Estimated by a model fitted to DFT

I-4 ZnIn2Se4(100) on P4/nmm LaSF(001) by estimated r2SCAN+rVV10 → ideal work of separation (W_sep) 0.29 J/m²
Pmmn Cu3Al(021) on P-3m1 SrZn2P2(0001) by estimated r2SCAN+rVV10 (remark: this method failed a lab check: work of separation) → ideal work of separation (W_sep) 1.51 J/m²
Pm-3n V3Sn(110) on P4/mmm FePd(001) by estimated r2SCAN+rVV10 → ideal work of separation (W_sep) 6.21 J/m²
Pm-3m YZn(111) on P3121 AlPO4(0001) by estimated r2SCAN+rVV10 (remark: this method failed a lab check: work of separation) → ideal work of separation (W_sep) 2.58 J/m²
Fm-3m Ni(100) on F-43m AlAs(110) by estimated r2SCAN+rVV10 (remark: this method failed a lab check: work of separation) → ideal work of separation (W_sep) 2.71 J/m²
Pm-3m VTc(111) on R-3m KErTe2(0001) by estimated r2SCAN+rVV10 (remark: this method failed a lab check: work of separation) → ideal work of separation (W_sep) 0.7 J/m²
Fm-3m Pd(111) on Pm-3n V3Si(100) by estimated r2SCAN+rVV10 → ideal work of separation (W_sep) 4.93 J/m²
Pm-3m MgAu(100) on P4/mbm Hf3Ge2(100) by estimated r2SCAN+rVV10 → ideal work of separation (W_sep) 3.09 J/m²
Fm-3m Cu(100) on R-3m TlSbTe2(11-20) by estimated r2SCAN+rVV10 (remark: this method failed a lab check: work of separation) → ideal work of separation (W_sep) 1.34 J/m²
Pm-3m NbIr3(100) on Fd-3m Ge(110) by estimated r2SCAN+rVV10 (remark: this method failed a lab check: work of separation) → ideal work of separation (W_sep) 4.21 J/m²
Cmcm VB(001) on Cmcm Nb2B3(010) by estimated r2SCAN+rVV10 → ideal work of separation (W_sep) 4.55 J/m²
P6/mmm LaZn5(11-21) on Cmcm V2B3(010) by estimated r2SCAN+rVV10 → ideal work of separation (W_sep) 3.48 J/m²